ML-DFT-r2SCAN gives V12ZnGa3 (P4/mcc) a formation energy per atom including spin-orbit coupling of -0.15 eV per atom.